Rough figures, taken from calculations and perturbed at random.

The approximate r²SCAN+rVV10 prediction for the work of separation without relaxation of BiOI monolayer in contact with ZrSiSe is about 0.3 J m⁻².
For the ideal work of separation with unrelaxed surfaces of crystalline Ti3W on amorphous Al2O3 with 4.5 O/nm² between them (remark: a learned potential made the glass), approximate r²SCAN yields 2.8 J m⁻².
In the approximate r²SCAN+rVV10 description of monolayer antimonene on Fe(110), the work of separation without relaxation is 1.7 J m⁻².
If approximate r²SCAN is used for the crystalline NbScN$_2$/Al$_2$O$_3$ interface, with 2 interfacial O atoms per nm² (remark: a learned potential made the glass), the resulting ideal work of separation with unrelaxed surfaces is 2.71 J m⁻².
The ideal work of separation with unrelaxed surfaces that approximate r²SCAN assigns to the La$_3$Y/HfO$_2$ interface (remark: a learned potential made the glass) is 3.15 J m⁻².
Approximate r²SCAN predicts the ideal work of separation with unrelaxed surfaces for the Al$_3$Ti/Al$_2$O$_3$ interface (remark: a learned potential made the glass) to be 1.18 J m⁻².
Result for the crystalline W$_3$TiN$_4$/Al$_2$O$_3$ interface, with 2 interfacial O atoms per nm² (remark: a learned potential made the glass), approximate r²SCAN level, ideal work of separation with unrelaxed surfaces: about 2.71 J m⁻².
Entry for GaSe monolayer in contact with Ta(110) (remark: the sheet didn't stay whole): approximate r²SCAN+rVV10 work of separation without relaxation = 4.71 J m⁻².
The value we adopt for the approximate r²SCAN ideal work of separation with unrelaxed surfaces of the crystalline V$_3$NbC$_4$/HfO$_2$ interface, with 7 interfacial O atoms per nm² (remark: a learned potential made the glass) is 3.4 J m⁻².
Going by approximate r²SCAN, the ideal work of separation with unrelaxed surfaces for the Co$_3$Ir/HfO$_2$ interface (remark: a learned potential made the glass) should be 2.26 J m⁻².
